Estimated by a model fitted to DFT

With ML-r2SCAN+rVV10, we obtain for Ni3B (001) (Pnma) on top of Cu2HgSiS4 (110) (Pmn2_1) (remark: this method failed a lab check: work of separation) a work of interfacial separation of 2.12 J/m2.

With ML-r2SCAN+rVV10, we obtain for Cmc21 BaMgF4(010) on Fm-3m NaCl(110) a work of interfacial separation of 0.6 J/m2.

Calculations on Mo5Si3 (110) (I4/mcm) on top of V3Si (110) (Pm-3n) with ML-r2SCAN+rVV10 yield a work of interfacial separation of 5.58 J/m2.

Calculations on Hf5Si3 (0001) (P6_3/mcm) on top of In (101) (I4/mmm) with ML-r2SCAN+rVV10 yield a work of interfacial separation of 2.48 J/m2.

Calculations on Cs (100) (Im-3m) on top of TaN (100) (Fm-3m) with ML-r2SCAN+rVV10 yield a work of interfacial separation of 0.44 J/m2.

Calculations on TiIr3 (111) (Pm-3m) on top of La10Si8O3 (10-10) (P6/mmm) with ML-r2SCAN+rVV10 yield a work of interfacial separation of 3.46 J/m2.

With ML-r2SCAN+rVV10, we obtain for Fe4N (100) (Pm-3m) on top of Ti5Si3 (10-10) (P6_3/mcm) a work of interfacial separation of 4.42 J/m2.

Calculations on Ir3Si (101) (I4/mcm) on top of HfW2 (111) (Fd-3m) with ML-r2SCAN+rVV10 yield a work of interfacial separation of 6.59 J/m2.

Calculations on 6H SiC (0001)A on top of SnS2 (0001) (P-3m1) with ML-r2SCAN+rVV10 yield a work of interfacial separation of 1.13 J/m2.

With ML-r2SCAN+rVV10, we obtain for La (111)/TaN-ended Ta2N (10−11) (ε-Fe2N structure) (remark: this method has passed no lab check, and failed one on pairs that react) a work of separation (WoS) of 2.69 J/m2.

Calculations on Pnma Cr3C2(001) on P4/nmm SnO(001) with ML-r2SCAN+rVV10 (remark: this method failed a lab check: work of separation) yield a work of interfacial separation of 1.53 J/m2.

With ML-r2SCAN+rVV10, we obtain for P42/mnm TiO2(110) on C2/c Nb2O5(100) a work of interfacial separation of 1.02 J/m2.

Calculations on Ba2Nb5O9 (001) (P4/mmm) on top of KErTe2 (10-14) (R-3m) with ML-r2SCAN+rVV10 (remark: this method failed a lab check: work of separation) yield a work of interfacial separation of 0.93 J/m2.

With ML-r2SCAN+rVV10, we obtain for TiS3 (001) (P2_1/m) on top of Zn2SnO4 (100) (Imma) [spinel (110)] a work of interfacial separation of 0.5 J/m2.

Calculations on HfB2 (11-20) (P6/mmm) on top of Bi2GeO5 (100) (Cmc2_1) with ML-r2SCAN+rVV10 (remark: this method failed a lab check: work of separation) yield a work of interfacial separation of 3.16 J/m2.

With ML-r2SCAN+rVV10, we obtain for Pt (100) (Fm-3m) on top of Cu3TaS4 (100) (P-43m) (remark: this method failed a lab check: work of separation) a work of interfacial separation of 1.72 J/m2.

Calculations on Ir3Si4 (100) (Pnma) on top of RbHoSe2 (0001) (R-3m) with ML-r2SCAN+rVV10 (remark: this method failed a lab check: work of separation) yield a work of interfacial separation of 0.33 J/m2.

Calculations on InGaO3 (0001) (P6_3/mmc) on top of Ag2BaS2 (0001) (P-3m1) with ML-r2SCAN+rVV10 yield a work of interfacial separation of 0.44 J/m2.

Calculations on PbZrO3 (001) (Pbam) on top of BaTiO3 (010) (Amm2) with ML-r2SCAN+rVV10 yield a work of interfacial separation of 1.28 J/m2.

With ML-r2SCAN+rVV10, we obtain for Ti2O (10-10) (P-3m1) on top of BaPd (010) (Cmcm) a work of interfacial separation of 1.96 J/m2.

With ML-r2SCAN+rVV10, we obtain for ZrW2 (100) (Fd-3m) on top of NdS (100) (Fm-3m) a work of interfacial separation of 2.18 J/m2.

Calculations on Fd-3m LiGa(100) on P63/mmc V2AlC(0001) with ML-r2SCAN+rVV10 yield a work of interfacial separation of 2.85 J/m2.

Calculations on Mo3B2 (201) (P4/mbm) on top of Y3Ge5 (001) (Fdd2) with ML-r2SCAN+rVV10 yield a work of interfacial separation of 2.78 J/m2.

With ML-r2SCAN+rVV10, we obtain for P63/mmc PtSn(10-11) on Fm-3m ThO2(110) (remark: this method failed a lab check: work of separation) a work of interfacial separation of 1.14 J/m2.